* Ir(001) on SnO(001) (litharge structure): ML-r2SCAN+rVV10 (remark: this method failed a lab check) work of separation 2.65 J/m²